ML estimates.

Crystal, Space group, Method, Result
tetragonal CuZn2SbI4, No. 121, ML-r2SCAN+rVV10, electron mass (in the ab plane) 0.42 m_e
monoclinic BaCa2Al2Sb4, No. 12, ML-r2SCAN+rVV10, permittivity at 633 nm (ε1) 15.6